A fitted model's guesses for materials that may not exist.

non-crystalline Y$_{0.61}$Nb$_{0.39}$O$_{1.89}$ | ML-r2SCAN with HSE06's shift (remark: a learned potential made the glass; this method failed a lab check) | predicted Tauc gap: 4.55 eV
non-crystalline Ti$_{0.48}$Se$_{0.35}$Ge$_{0.17}$ | ML-r2SCAN with HSE06's shift (remark: a learned potential made the glass; this method failed a lab check) | predicted Tauc gap: 2.32 eV
amorphous Ni55Al45 oxynitride with 5% N | ML-r2SCAN with HSE06's shift (remark: a learned potential made the glass; this method failed a lab check) | predicted Tauc gap: 4.17 eV
non-crystalline SiZrO$_x$ (Si:Zr = 85:15) | ML-r2SCAN with HSE06's shift (remark: a learned potential made the glass; this method failed a lab check) | predicted Tauc gap: 6.13 eV
non-crystalline Hf$_{0.56}$Ti$_{0.19}$Zr$_{0.16}$La$_{0.09}$O$_{1.96}$ | ML-r2SCAN with HSE06's shift (remark: a learned potential made the glass; this method failed a lab check) | predicted Tauc gap: 4.43 eV
amorphous Ge32P5Sb59S4 | ML-r2SCAN with HSE06's shift (remark: a learned potential made the glass; this method failed a lab check) | predicted Tauc gap: 0.27 eV
non-crystalline Sb$_{0.49}$Se$_{0.3}$Te$_{0.21}$ | ML-r2SCAN with HSE06's shift (remark: a learned potential made the glass; this method failed a lab check) | predicted Tauc gap: 0.70 eV
non-crystalline Te$_{0.49}$Se$_{0.47}$As$_{0.04}$ | ML-r2SCAN with HSE06's shift (remark: a learned potential made the glass; this method failed a lab check) | predicted Tauc gap: 0.71 eV
amorphous Ni52W48 oxynitride with 12% N | ML-r2SCAN with HSE06's shift (remark: a learned potential made the glass; this method failed a lab check) | predicted Tauc gap: 3.68 eV
amorphous In10Ti10Te80 | ML-r2SCAN with HSE06's shift (remark: a learned potential made the glass; this method failed a lab check) | predicted Tauc gap: 0.73 eV
non-crystalline niobium magnesium oxynitride (Nb$_{0.63}$Mg$_{0.37}$O$_{0.932}$N$_{0.675}$) | ML-r2SCAN with HSE06's shift (remark: a learned potential made the glass; this method failed a lab check) | predicted Tauc gap: 3.20 eV
non-crystalline Zn$_{0.38}$W$_{0.35}$In$_{0.19}$Ge$_{0.08}$O$_{1.87}$ | ML-r2SCAN with HSE06's shift (remark: a learned potential made the glass; this method failed a lab check) | predicted Tauc gap: 3.99 eV
non-crystalline S$_{0.65}$Te$_{0.22}$Si$_{0.13}$ | ML-r2SCAN with HSE06's shift (remark: a learned potential made the glass; this method failed a lab check) | predicted Tauc gap: 1.19 eV
amorphous Si52Ta37Ba11 oxide | ML-r2SCAN with HSE06's shift (remark: a learned potential made the glass; this method failed a lab check) | predicted Tauc gap: 5.14 eV
amorphous Ga10Se81Te9 | ML-r2SCAN with HSE06's shift (remark: a learned potential made the glass; this method failed a lab check) | predicted Tauc gap: 1.15 eV
amorphous Si50Ti41Zr9 oxide | ML-r2SCAN with HSE06's shift (remark: a learned potential made the glass; this method failed a lab check) | predicted Tauc gap: 4.54 eV
amorphous S25Ga4Se71 | ML-r2SCAN with HSE06's shift (remark: a learned potential made the glass; this method failed a lab check) | predicted Tauc gap: 1.57 eV
non-crystalline Se$_{0.6}$Sb$_{0.21}$As$_{0.11}$Al$_{0.08}$ | ML-r2SCAN with HSE06's shift (remark: a learned potential made the glass; this method failed a lab check) | predicted Tauc gap: 1.54 eV
non-crystalline Hf$_{0.48}$Ta$_{0.31}$Si$_{0.12}$Al$_{0.09}$O$_{2.11}$ | ML-r2SCAN with HSE06's shift (remark: a learned potential made the glass; this method failed a lab check) | predicted Tauc gap: 5.02 eV
amorphous Ge25Se47Te28 | ML-r2SCAN with HSE06's shift (remark: a learned potential made the glass; this method failed a lab check) | predicted Tauc gap: 1.14 eV
amorphous Si67N33 oxynitride with 18% N | ML-r2SCAN with HSE06's shift (remark: a learned potential made the glass; this method failed a lab check) | predicted Tauc gap: 4.82 eV
Ge–Si–Te–Se glass (14 at.% Ge, 9 at.% Si, 72 at.% Te and 5 at.% Se) | ML-r2SCAN with HSE06's shift (remark: a learned potential made the glass; this method failed a lab check) | predicted Tauc gap: 0.70 eV
non-crystalline Sn$_{0.5}$Hf$_{0.18}$Zn$_{0.17}$La$_{0.15}$O$_{1.75}$ | ML-r2SCAN with HSE06's shift (remark: a learned potential made the glass; this method failed a lab check) | predicted Tauc gap: 3.28 eV
non-crystalline Al$_{0.5}$Si$_{0.35}$B$_{0.12}$P$_{0.03}$O$_{1.7}$ | ML-r2SCAN with HSE06's shift (remark: a learned potential made the glass; this method failed a lab check) | predicted Tauc gap: 6.45 eV